Ca₂YAlO₅ in Cmc2₁ | ML-DFT-r2SCAN | maximum polar LO phonon wavenumber 824 1/cm
La4Ti4O12NF in F-43m | ML-r2SCAN+U and HSE06 | maximum polar LO phonon wavenumber 823 1/cm